{"compound": "Cu₂ZnSiTeAs₃", "space_group": "Cm, monoclinic", "method": "ML-r²SCANh, of the electrons alone, at long wavelengths", "refractive index": 3.51}